1. Cu₂HfI₆ (space group C2/m), (0 0 1) slab: ML-DFT (r2SCAN) ionization energy 5.59 eV
2. BiTiMnRhS₆ (space group Pc): ML-r2SCAN+U formation energy -0.88 eV per atom
3. Ru₄VC₅ (space group I4/m): ML-DFT (r2SCAN) phonon-limited resistivity at 300 K 43.6 μΩ cm
4. Os (0001) on top of LaInO₃ (100): ML-r2SCAN+rVV10 (remark: this method failed a lab check) work of separation 2.08 J/m²
5. HfCu₂As₂ (space group P3̄m1): ML-DFT (r2SCAN) bulk modulus 120 GPa
6. LaAg₂Al (space group Pnma), (0 2 1) slab: ML-DFT (r2SCAN) surface energy 1.03 J/m²
7. Zn₂GeS₄ (space group I4̄2m), temperature: 300: ML-r2SCAN+rVV10 mean lattice thermal conductivity with one isotope of each element at 300 K by the Boltzmann equation in r2SCAN 13.1 W/(m K)
8. Tl₂TeCl₄ (space group I4/mmm): ML-HSEsol (remark: without LO-TO splitting) highest zone-center phonon 263 cm⁻¹